Estimated by a model fitted to DFT

compound  method  remark  work of separation [J m⁻²]
Fm-3m CaSe(100) on Fm-3m LiCl(100)  estimated r2SCAN+rVV10  -  0.28
trigonal Ta2C(0001)/trigonal Rb2PtC2(10-10) interface  estimated r2SCAN+rVV10  this method failed a lab check: work of separation  0.56
orthorhombic ZrGe(010)/cubic Ca2Ta2O7(110) interface  estimated r2SCAN+rVV10  this method failed a lab check: work of separation  1.09
P63/mmc Sr(10-10) on Fm-3m Ag(110)  estimated r2SCAN+rVV10  -  1.62
monoclinic NdSe2(100)/tetragonal KrF2(112) interface  estimated r2SCAN+rVV10  -  1.6
cubic SrSe(100)/orthorhombic CdP2(010) interface  estimated r2SCAN+rVV10  -  0.47
tetragonal Nb5Se4(100)/orthorhombic ZnO2H2(101) interface  estimated r2SCAN+rVV10  this method failed a lab check: work of separation  0.87
tetragonal Nb5Si3(101)/tetragonal TiAl3(112) interface  estimated r2SCAN+rVV10  -  3.44
tetragonal InGaAs2(100) [zincblende (110)]/cubic ZnGa2O4(110) interface  estimated r2SCAN+rVV10  -  1.18
rhombohedral Bi4Se3(0001)/orthorhombic NiSb2(110) interface  estimated r2SCAN+rVV10  -  0.92
orthorhombic Ru2Si(001)/orthorhombic BaCu2Se2(100) interface  estimated r2SCAN+rVV10  this method failed a lab check: work of separation  2.59
orthorhombic CuSbS2(001)/cubic Ar(110) interface  estimated r2SCAN+rVV10  -  0.15
tetragonal La2O2Te(101)/rhombohedral Ba2PCl(0001) interface  estimated r2SCAN+rVV10  -  0.25
R-3m Bi3Se4(0001) on P63/mmc Ta2GaC(0001)  estimated r2SCAN+rVV10  -  3.08
Pm-3m VIr3(111) on Pm-3m YMg(111)  estimated r2SCAN+rVV10  -  3.5
Pm-3n Nb3Sn(110) on Pm-3n Nb3Pt(110)  estimated r2SCAN+rVV10  -  6.07
Fm-3m TiN(100) on I4/mmm Sr4As2O(001)  estimated r2SCAN+rVV10  this method failed a lab check: work of separation  0.69
cubic Pt(110)/cubic SrMg(111) interface  estimated r2SCAN+rVV10  -  4.22
cubic Fe4N(110)/W(100) [Im-3m] interface  estimated r2SCAN+rVV10  -  5.15
cubic RhSi(111)/cubic TiW(111) [bcc (111)] interface  estimated r2SCAN+rVV10  -  5.14
orthorhombic NiSb2(101)/tetragonal V3S(100) interface  estimated r2SCAN+rVV10  -  2.3
P63/mmc Cd(10-10) on I41/amd CaCrO4(101)  estimated r2SCAN+rVV10  this method failed a lab check: work of separation  0.61
hexagonal ZrTe(11-20)/tetragonal Zr2Si(001) interface  estimated r2SCAN+rVV10  -  2.24
hexagonal LiPd(10-10)/cubic NiAl(110) interface  estimated r2SCAN+rVV10  -  3.53
orthorhombic ZrGe(010)/tetragonal PdHg(110) interface  estimated r2SCAN+rVV10  -  2.17
Cr(110) deposited on MgWO4(−111) (wolframite type)  estimated r2SCAN+rVV10  this method failed a lab check: a work of adhesion's change between two substrates  1.86
monoclinic LuNbO4(010)/hexagonal Li3As(0001) interface  estimated r2SCAN+rVV10  -  0.66
monoclinic Pt3Si(10-1)/TaN(10-10) [P-62m] interface  estimated r2SCAN+rVV10  -  3.64
R-3m BaGeF6(01-12) on P3121 GeO2(10-11)  estimated r2SCAN+rVV10  -  1.01
cubic Ir(110)/orthorhombic Sr2Si(001) interface  estimated r2SCAN+rVV10  this method failed a lab check: work of separation  3.19
P63/mmc Mg(10-10) on Pnma Cr3C(001)  estimated r2SCAN+rVV10  -  3.14
cubic LaBi(100)/hexagonal YbSi2(11-21) interface  estimated r2SCAN+rVV10  -  1.08